The following values are all machine-learning estimates of the named functional's results, rather than calculations or measurements. Some random noise has been added.

Within the estimated HSE06 approximation, the interstitial trapping energy (energy before capture minus energy after, neutral charge states throughout) for an extra N atom between lattice sites attached to a vacancy decorated with four Te on adjacent substitutional sites in Si (Fd-3m) takes the value 1.2 eV.
The estimated HSE06 data give the association energy (energy released on pairing, with all species neutral) for germanium with substitutional Cd on the Ge site sitting right next to Mn at an interstitial site as 1.56 eV.
In estimated HSE06, the complex binding energy (sum of the two neutral formation energies minus that of the neutral pair) associated with an extra Pt atom between lattice sites next to Au at an interstitial site in SiGe, ordered as zinc blende (the real alloy is random) is 1.44 eV.
Entry for an empty Ge lattice site and a single Bi atom replacing Ge in adjacent positions in the Ge lattice: estimated HSE06 defect-pair binding energy (all species neutral, positive for attraction) = about 1.7 eV.
System: a complex of one Pt atom in an interstitial position and a single Ni atom replacing Ge at nearest-neighbour separation in germanium; functional: estimated HSE06; binding energy (neutral pair relative to its separate neutral parts, positive if bound): about 1.60 eV.
According to estimated HSE06, the capture energy (drop in energy on adding one neutral interstitial to the neutral cluster) for the complex formed when an extra O atom between lattice sites joins a vacant site bordered by three Sb in substitutional positions in silicon equals 1.51 eV.
If estimated HSE06 is used for interstitial Al immediately neighbouring a single Nb interstitial in SiGe, ordered as zinc blende (the real alloy is random), the resulting complex binding energy (sum of the two neutral formation energies minus that of the neutral pair) is 1.39 eV.
